A fitted model's guesses for possibly hypothetical materials (not calculations)

* In₀.₂₅Al₀.₁₈₇₅Ga₀.₅₆₂₅P/AlₓGa₁₋ₓAs (x = 0.8125), strained to GaAs₀.₄₃₇₅P₀.₅₆₂₅ (001): ML-HSE06+SOC (remark: this method failed a lab check) ΔEv (In₀.₂₅Al₀.₁₈₇₅Ga₀.₅₆₂₅P relative to Al₀.₈₁₂₅Ga₀.₁₈₇₅As) -0.2 eV
* Hg₀.₃₁₂₅Zn₀.₆₂₅Cd₀.₀₆₂₅S₀.₆₂₅Se₀.₃₇₅/In₀.₃₇₅Al₀.₆₂₅As₀.₂₅P₀.₇₅, strained to ZnSe (110): ML-HSE06+SOC (remark: this method failed a lab check) ΔEv (Hg₀.₃₁₂₅Zn₀.₆₂₅Cd₀.₀₆₂₅S₀.₆₂₅Se₀.₃₇₅ relative to In₀.₃₇₅Al₀.₆₂₅As₀.₂₅P₀.₇₅) -0.4 eV
* Si0.125Ge0.875/Al0.5625Ga0.4375As0.4375Sb0.5625 on GaAs(001): ML-HSE06+SOC (remark: this method failed a lab check) ΔEv (Si₀.₁₂₅Ge₀.₈₇₅ relative to Al₀.₅₆₂₅Ga₀.₄₃₇₅As₀.₄₃₇₅Sb₀.₅₆₂₅) 0.1 eV
* InₓGa₁₋ₓAs (x = 0.8125)/InₓGa₁₋ₓAs (x = 0.8125), strained to GaAs (001): ML-HSE06+SOC (remark: this method failed a lab check) ΔEv (first layer relative to the second layer) 0.0 eV
* GaAs₁₋ₓPₓ (x = 0.0625)/AlP₁₋ₓSbₓ (x = 0.4375), strained to In₀.₃₇₅Ga₀.₆₂₅As (001): ML-HSE06+SOC (remark: this method failed a lab check) ΔEv (GaAs₀.₉₃₇₅P₀.₀₆₂₅ relative to AlP₀.₅₆₂₅Sb₀.₄₃₇₅) 0.3 eV
* Al0.0625Ga0.9375As/In0.5625Ga0.4375As0.125P0.875 on InP(001): ML-HSE06+SOC (remark: this method failed a lab check) ΔEv (Al₀.₀₆₂₅Ga₀.₉₃₇₅As relative to In₀.₅₆₂₅Ga₀.₄₃₇₅As₀.₁₂₅P₀.₈₇₅) 0.4 eV
* GaAs₁₋ₓSbₓ (x = 0.5625)/AlSb, strained to GaSb (001): ML-HSE06+SOC (remark: this method failed a lab check) ΔEv (GaAs₀.₄₃₇₅Sb₀.₅₆₂₅ relative to AlSb) 0.3 eV
* Si₁₋ₓGeₓ (x = 0.65625)/In₀.₂₅Ga₀.₇₅As₀.₆₂₅P₀.₃₇₅, strained to GaAs (001): ML-HSE06+SOC (remark: this method failed a lab check) ΔEv (Si₀.₃₄₃₇₅Ge₀.₆₅₆₂₅ relative to In₀.₂₅Ga₀.₇₅As₀.₆₂₅P₀.₃₇₅) 0.4 eV
* Si₁₋ₓGeₓ (x = 0.625)/Si, strained to Si₀.₂₁₈₇₅Ge₀.₇₈₁₂₅ (001): ML-HSE06+SOC (remark: this method failed a lab check) ΔEv (Si₀.₃₇₅Ge₀.₆₂₅ relative to Si) 0.3 eV
* Al0.75Ga0.25As0.4375P0.5625/In0.0625Al0.8125Ga0.125P on Al0.1875Ga0.8125P(001): ML-HSE06+SOC (remark: this method failed a lab check) ΔEv (Al₀.₇₅Ga₀.₂₅As₀.₄₃₇₅P₀.₅₆₂₅ relative to In₀.₀₆₂₅Al₀.₈₁₂₅Ga₀.₁₂₅P) 0.4 eV
* In₀.₁₂₅Ga₀.₈₇₅As₀.₆₂₅P₀.₃₇₅/InₓAl₁₋ₓP (x = 0.75), strained to ZnTe (001): ML-HSE06+SOC (remark: this method failed a lab check) ΔEv (In₀.₁₂₅Ga₀.₈₇₅As₀.₆₂₅P₀.₃₇₅ relative to In₀.₇₅Al₀.₂₅P) 0.5 eV
* InₓGa₁₋ₓAs (x = 0.6875)/InₓGa₁₋ₓP (x = 0.5), strained to AlAs₀.₃₇₅Sb₀.₆₂₅ (001): ML-HSE06+SOC (remark: this method failed a lab check) ΔEv (In₀.₆₈₇₅Ga₀.₃₁₂₅As relative to In₀.₅Ga₀.₅P) 0.2 eV
* Si₁₋ₓGeₓ (x = 0.375)/In₀.₀₆₂₅Al₀.₆₂₅Ga₀.₃₁₂₅As, strained to GaAs₀.₅P₀.₅ (110): ML-HSE06+SOC (remark: this method failed a lab check) ΔEv (Si₀.₆₂₅Ge₀.₃₇₅ relative to In₀.₀₆₂₅Al₀.₆₂₅Ga₀.₃₁₂₅As) 0.3 eV
* ZnSe/GaAs₁₋ₓSbₓ (x = 0.125), strained to In₀.₁₂₅Ga₀.₈₇₅As (001): ML-HSE06+SOC (remark: this method failed a lab check) ΔEv (ZnSe relative to GaAs₀.₈₇₅Sb₀.₁₂₅) -1.1 eV
* In0.25Ga0.75Sb/Al0.8125Ga0.1875As0.75Sb0.25 on GaAs(001): ML-HSE06+SOC (remark: this method failed a lab check) ΔEv (In₀.₂₅Ga₀.₇₅Sb relative to Al₀.₈₁₂₅Ga₀.₁₈₇₅As₀.₇₅Sb₀.₂₅) 1.3 eV
* In0.125Al0.8125Ga0.0625As/Cd0.375Mg0.625S0.625Se0.125Te0.25 on GaP(001): ML-HSE06+SOC (remark: this method failed a lab check) ΔEv (In₀.₁₂₅Al₀.₈₁₂₅Ga₀.₀₆₂₅As relative to Cd₀.₃₇₅Mg₀.₆₂₅S₀.₆₂₅Se₀.₁₂₅Te₀.₂₅) 0.6 eV